Approximate values from a learned model for known or invented materials (not simulated directly):

Ir in Pt at 500 K | ML-r2SCAN | ΔG_seg at grain boundaries: 0.04 eV